Task: estimate the ML-r²SCAN result for Ag4W7Mg [P-1].
Answer: E_f 0.1 eV/atom

Task: estimate the ML-DD-RSH-CAM with spin-orbit coupling result for KSbO3 (potassium metaantimonate) [P21/c].
Answer: predicted E_g 6.4 eV